Machine-learning estimates, not calculations

Within ML-estimated hybrid DFT (HSE06), a substitutional Pt dopant neighboring interstitial vanadium in diamond cubic Si in Fd-3m (remark: shallow levels aren't counted) is found to have a transition level above valence band (+2/+1) of 0.04 eV.

Within estimated HSE06, a vacancy of O next to interstitial Cr in zircon-type ZrSiO4 (remark: shallow levels aren't counted) is found to have a thermodynamic 0/-1 level above the valence band of 5.44 eV.

Within ML-predicted HSE06, the nearest-neighbour pair of the Na_Zr substitutional defect and a vacancy on the Hf sublattice in HfZrO4 in Pc (an ordered alloy) (remark: shallow levels aren't counted) is found to have a E(-3/-4) − E_VBM of 2.21 eV.

The nearest-neighbour pair of Ti occupying one Cu site and interstitial H in Cu2O in Pn-3m was studied in estimated HSE06 (remark: shallow levels aren't counted), where its transition level above valence band (+1/0) equals 0.65 eV.